Estimates, from a fitted model

# ML-estimated band gap [eV]
KSe0.99S0.01 | 1.7
B0.8La0.2As | 0.8
Bi2I(VO4)3 | 2.4
Zn0.9Ga0.1P0.25S0.75 | 2.7
SrS0.9N0.1 | 3.2
GeS1.7O0.3 | 3.3
K0.2Rb0.8SmGeSe4 | 2.2
InSb2Te4Br | 0.79
MgGa1.96Fe0.04Se4 | 2.6
SrCa0.96Ba0.04SiS4 | 3.9
MnSn0.3Ge1.7Te4 | 0.63
WSI | 1.3
La5Ag6S7O4 | 2.2
Zn4Ge3TeO10 | 3.7
AlP0.96Bi0.04 | 2.2
CaYCuSe3 | 2.0
Cu0.836Cs0.044Ag0.1InTe2 | 1.0
Ti0.7Ru0.3O2 | 1.2
K2HgGe2O6 (space group Cc) | 3.3
MgMn3Nb5AgO17 | 2.5
Mg3PI3 | 3.1
Na0.04InCu0.55Ag0.36Te2 | 0.9
ZnHo2SiO6 | 5.9
InCuSe0.2S1.8 | 1.4
NaMgAs0.88V0.12O4 (space group Pnma) | 4.4
Li2MnSn3Se0.1S7.9 | 1.3
LaCuMnSe3 | 1.6
Gd3Al9Cu2Se20 | 2.2
InAgGeS4 | 2.6
IO4Tb3 | 4.7
Lu0.66Ho0.34VO4 | 3.7
Mn0.6Sr2.4CrSb3 | 0.36